Rb3SiF7 (P4/mbm)
functional: ML-r2SCAN
electronic polarizability: 11 Å³ per formula unit

bismuth niobate (BiNbO₄) (Cmc2₁, orthorhombic)
functional: ML-HSE06
electronic polarizability: 12 Å³ per formula unit

Rb₂La₂(SO₃)₃F₂ (Cm, monoclinic)
functional: ML-r2SCAN
electronic polarizability: 27 Å³ per formula unit

cadmium orthogermanate (Cd₂GeO₄) (I4̄2m, tetragonal)
functional: ML-HSE06
electronic polarizability: 11 Å³ per formula unit

La3V11Sn2Ir3O36 (P-1)
functional: ML-HSE06
electronic polarizability: 60 Å³ per formula unit

rubidium tetrabromozincate (Rb₂ZnBr₄) (P2₁/m, monoclinic)
functional: ML-HSE06
electronic polarizability: 21 Å³ per formula unit

Ca₂MgSn₂O₇ (P4̄2₁m, tetragonal)
functional: ML-HSE06
electronic polarizability: 17 Å³ per formula unit

LaCu3O6 (P-3m1)
functional: ML-r2SCAN and r2SCAN+rVV10
electronic polarizability: 20 Å³ per formula unit